Surrogate-model predictions for materials that may not exist

AgBeCdInPo₄(211) slab (I4̄, No. 82) by ML-r²SCAN → Ead of O using r²SCAN 0.3 eV
NbN (101̄0) [P6̄m2]/BaAl₂Te₄ (100) [P4/nbm] interface by ML-r2SCAN+rVV10 (remark: this method failed a lab check) → interface separation energy 0.2 J/m2
Hf₅O₃₆Pt₃Ti₁₀ (P2₁, No. 4) by ML-r2SCAN+U → bulk modulus K 201 GPa
monolayer SnSe2 on ZrC(100) by ML-r2SCAN+rVV10 with HSE06 band edges (remark: this method failed a lab check) → n-type Schottky barrier 0.0 eV